Surrogate-model predictions

Calculations on Ga-terminated Ti2GaC(0001) covered by Cd(0001) with estimated r²SCAN+rVV10 (remark: this method has passed no lab check, and failed one on pairs that react) yield an interfacial work of separation of 1.5 J m⁻².
Calculations on Li2SiO3(100) covered by RuAl(110) with estimated r²SCAN+rVV10 (remark: this method failed a lab check: a work of adhesion's change between two substrates) yield an interfacial work of separation of 0.7 J m⁻².
With estimated r²SCAN+rVV10, we obtain for Ni2Si(210) covered by CoAl(110) (remark: this method has passed no lab check, and failed one on pairs that react) an interfacial work of separation of 3.9 J m⁻².
With estimated r²SCAN+rVV10, we obtain for a tetragonal GeO2(110)/CsF(100) stack an interfacial work of separation of 0.5 J m⁻².
With estimated r²SCAN+rVV10, we obtain for a TiSi2(001) [Fddd]/Sr2NI(0001) stack (remark: this method failed a lab check: work of separation) an interfacial work of separation of 0.4 J m⁻².
With estimated r²SCAN+rVV10, we obtain for a Hf(0001)/Ag2GeO3(010) stack (remark: this method failed a lab check: work of separation) an interfacial work of separation of 5.1 J m⁻².
Calculations on a PtCoO2(0001)/NiSi2(111) stack with estimated r²SCAN+rVV10 yield an interfacial work of separation of 5.5 J m⁻².
With estimated r²SCAN+rVV10, we obtain for NiAl(110) on Li-ended LiAlO2(101) (γ-LiAlO2 structure) (remark: this method failed a lab check: a work of adhesion's change between two substrates) an interfacial work of separation of 0.9 J m⁻².
Calculations on a PtSn2(111)/AlGaAs2(100) [zincblende (110)] stack with estimated r²SCAN+rVV10 (remark: this method failed a lab check: work of separation) yield an interfacial work of separation of 0.9 J m⁻².
Calculations on a CuAu3(110)/Ta3Al2C(110) stack with estimated r²SCAN+rVV10 yield an interfacial work of separation of 4.1 J m⁻².
Calculations on P63/mmc Sc2O2S(0001) on Fm-3m SrF2(111) with estimated r²SCAN+rVV10 yield an interfacial work of separation of 0.5 J m⁻².
Calculations on an AgAlS2(110)/ZnSiN2(100) stack with estimated r²SCAN+rVV10 yield an interfacial work of separation of 1.4 J m⁻².
Calculations on a ZrSi(111)/TaB2(0001) stack with estimated r²SCAN+rVV10 yield an interfacial work of separation of 4.2 J m⁻².
With estimated r²SCAN+rVV10, we obtain for a NiGe(001)/Au(110) stack an interfacial work of separation of 2.2 J m⁻².
Calculations on a Ta2Si(112)/PrB6(111) stack with estimated r²SCAN+rVV10 yield an interfacial work of separation of 3.3 J m⁻².
With estimated r²SCAN+rVV10, we obtain for a Gd3NbO7(100)/NaO(10-10) stack an interfacial work of separation of 1.8 J m⁻².
Calculations on an In(001)/TiSi(210) stack with estimated r²SCAN+rVV10 yield an interfacial work of separation of 1.5 J m⁻².
With estimated r²SCAN+rVV10, we obtain for P-6m2 NbN(10-10) on Fm-3m LaSe(100) an interfacial work of separation of 2.1 J m⁻².
With estimated r²SCAN+rVV10, we obtain for a CuGaS2(110)/Te(10-10) stack an interfacial work of separation of 0.4 J m⁻².
With estimated r²SCAN+rVV10, we obtain for a tetragonal ZrO2(101)/Sc2O2S(0001) stack an interfacial work of separation of 2.3 J m⁻².
With estimated r²SCAN+rVV10, we obtain for Pm-3m HfIr3(100) on Fm-3m Co2MnSi(211) an interfacial work of separation of 5 J m⁻².
Calculations on P63/mmc PtSn(10-10) on C2/m MnPS3(001) with estimated r²SCAN+rVV10 (remark: this method failed a lab check: work of separation) yield an interfacial work of separation of 0.4 J m⁻².
Calculations on P42/mnm IrO2(100) on Pnma Ir2Si(100) with estimated r²SCAN+rVV10 yield an interfacial work of separation of 3 J m⁻².
Calculations on YAlO3(001) covered by Ir(001) with estimated r²SCAN+rVV10 (remark: this method failed a lab check: a work of adhesion's change between two substrates) yield an interfacial work of separation of 1.9 J m⁻².